ML-r2SCAN meta-GGA predicts that a (100)-oriented surface of Na2MgGeO4 in I-42m has a direction-averaged surface stress (tensile positive) of 0.1 N/m.
ML-r2SCAN meta-GGA predicts that a (001)-oriented surface of tantalum titanium nitride Ta4TiN4 in I4/m has a direction-averaged surface stress (tensile positive) of 4.6 N/m.
ML-r2SCAN meta-GGA predicts that the (110) surface of PbHfO4 in I41/a has a direction-averaged surface stress (tensile positive) of 2.8 N/m.
ML-r2SCAN meta-GGA gives the (10-11) surface of SnPbF6 in R-3 a direction-averaged surface stress (tensile positive) of 0.2 N/m.
ML-r2SCAN meta-GGA predicts that a (001)-oriented surface of La-Au-In compound LaAuIn5 in P4/mmm has a direction-averaged surface stress (tensile positive) of 1.2 N/m.
ML-r2SCAN meta-GGA gives a (101)-oriented surface of Sc-Pd-Rh compound ScPd2Rh5 in I4/mmm a direction-averaged surface stress (tensile positive) of 1.9 N/m.
ML-r2SCAN+rVV10 predicts that a (010)-oriented surface of AgGe2InS4 in Cm has a direction-averaged surface stress (tensile positive) of 0.3 N/m.
ML-r2SCAN meta-GGA predicts that a (10-2)-oriented surface of indium tantalum oxide InTa3O9 in P21 has a direction-averaged surface stress (tensile positive) of 0.7 N/m.
ML-r2SCAN meta-GGA predicts that a (10-11)-oriented surface of Y-Ni-Al compound YNiAl9 in P63/mmc has a direction-averaged surface stress (tensile positive) of 1.8 N/m.
ML-r2SCAN+rVV10 gives a (0001)-oriented surface of TaSn3Ge2Se5 in P-3m1 a direction-averaged surface stress (tensile positive) of 0.1 N/m.
ML-r2SCAN meta-GGA predicts that a (121)-oriented surface of Te3Ni4Si4 in Immm has a direction-averaged surface stress (tensile positive) of 0.9 N/m.
ML-r2SCAN meta-GGA gives the (001) surface of LuBiO3 in Pnma a direction-averaged surface stress (tensile positive) of 1.5 N/m.
ML-r2SCAN meta-GGA predicts that a (131)-oriented surface of palladium sulfide Pd5S in C2/m has a direction-averaged surface stress (tensile positive) of 2.0 N/m.
ML-r2SCAN+rVV10 predicts that a (10-17)-oriented surface of As2Te2S in R-3m has a direction-averaged surface stress (tensile positive) of 0.0 N/m.
ML-r2SCAN meta-GGA gives a (100)-oriented surface of Mo-Au compound Mo5Au3 in I4/mcm a direction-averaged surface stress (tensile positive) of 2.2 N/m.
ML-r2SCAN meta-GGA predicts that a (100)-oriented surface of radium beryllium fluoride RaBeF4 in P21/c has a direction-averaged surface stress (tensile positive) of 0.5 N/m.